Machine-learning estimates, not calculations

With surrogate HSE06, we obtain for carbon on the oxygen site complexed with scandium on the gallium site (CO–ScGa) in monoclinic Ga2O3 a binding energy (positive if they attract) (Fermi level at the host's own trapped hole's level) of -0.79 eV. Calculations on carbon on the aluminum site complexed with iodine on the nitrogen site (CAl–IN) in AlN with estimated HSE06 yield a binding energy (positive if they attract) (C_Al(-1) + I_N(0) → C_Al–I_N(-1)) of 4.31 eV. With estimated HSE06, we obtain for nitrogen on the oxygen site complexed with interstitial manganese (N_O–Mn_i) in ferroelectric orthorhombic HfO2 (remark: shallow levels aren't counted) a transition level below conduction band (0/-1) of 1.87 eV. Calculations on P on As's site next to Te on As's site in zinc-blende GaAs [F-43m] with surrogate HSE06 yield a binding energy (positive if they attract) (Fermi level at mid-gap) of 0.01 eV. With estimated HSE06, we obtain for iron on the aluminum site complexed with interstitial copper (Fe_Al–Cu_i) in α-Al2O3 [R-3c, No. 167] a binding energy (positive if they attract) (Fe_Al(-2) + Cu_i(-1) → Fe_Al–Cu_i(-3)) of 0.65 eV. Calculations on calcium on the silicon site complexed with a silicon vacancy (CaSi–VSi) in alpha-quartz O2Si [P3_221, No. 154] with estimated HSE06 yield a binding energy (positive if they attract) (Ca_Si(-1) + v_Si(0) → Ca_Si–v_Si(-1)) of 3.53 eV. With surrogate HSE06, we obtain for hydrogen hopping between interstitial positions in GeO2 [P3_121, No. 152] (α-quartz, charge state -1) a migration barrier of 0.56 eV. Calculations on boron on the nitrogen site complexed with interstitial lithium (B_N–Li_i) in h-BN [P6_3/mmc, No. 194] with ML-HSE06 yield a binding energy (positive if they attract) (B_N(-2) + Li_i(+1) → B_N–Li_i(-1)) of 3.41 eV. Calculations on Ti on C's site next to interstitial C in 4H-SiC [P63mc] with estimated HSE06 yield a binding energy (positive if they attract) (Ti_C(0) + C_i(-2) → Ti_C–C_i(-2)) of 1.26 eV. With surrogate r2SCAN, we obtain for platinum hopping between interstitial positions in HfO4Si [I4_1/amd, No. 141] (zircon-type, charge state +1) a migration barrier of 0.84 eV. Calculations on Lu migration by the vacancy mechanism in ZrO2 [P21/c] (monoclinic, on Zr's site, paired with a vacancy of Zr, charge -5) with estimated HSE06 yield a migration barrier of 2.67 eV. With estimated HSE06, we obtain for tantalum hopping between interstitial positions in N4Si3 [P6_3/m, No. 176] (β-phase, charge state +3) a migration barrier of 0.74 eV. With surrogate HSE06, we obtain for arsenic on the lanthanum site complexed with tantalum on the aluminum site (AsLa–TaAl) in rhombohedral AlLaO3 [R-3c, No. 167] a binding energy (positive if they attract) (As_La(-2) + Ta_Al(+2) → As_La–Ta_Al(0)) of 1.28 eV. With estimated HSE06, we obtain for interstitial iron complexed with interstitial sodium (Fe_i–Na_i) in Si a binding energy (positive if they attract) (Fe_i(0) + Na_i(+1) → Fe_i–Na_i(+1)) of 0.15 eV. With ML-HSE06, we obtain for carbon on the oxygen site complexed with interstitial iron (C_O–Fe_i) in MgO (remark: shallow levels aren't counted) a transition level above valence band (+4/+3) of 1.31 eV. With surrogate HSE06, we obtain for Ga on Mo's site next to O on S's site in 2H-MoS2 [P63/mmc] a binding energy (positive if they attract) (Fermi level at mid-gap) of 0.25 eV.